Surrogate-model predictions

Q: What does ML-HSE06 give for a Ga substitutional on W neighboring a Ti substitutional on W in 2H-WSe2?
A: The binding energy (positive if they attract) (Ga_W(-1) + Ti_W(-1) → Ga_W–Ti_W(-2)) is -0.21 eV.

Task: estimate the surrogate HSE06 result for a Ta substitutional on Al neighboring H at an interstitial site in α-Al2O3.
Answer: binding energy (positive if they attract) (Ta_Al(+2) + H_i(+1) → Ta_Al–H_i(+3)) -0.72 eV